Machine-learning estimates, not calculations

compound, symmetry, case, theory, result
hexagonal lanthanum oxide, "P-3m1, No. 164", H_i–Ni_i center, ML-estimated hybrid DFT (HSE06), pairing energy for H_i^-1 + Ni_i^0 ⇌ (H_i–Ni_i)^-1 (positive if bound) 0.29 eV
θ-alumina, "C2/m, No. 12", Cl_i–H_i center, ML-hybrid DFT (HSE06), pairing energy for Fermi energy at mid-gap (positive if bound) 0.82 eV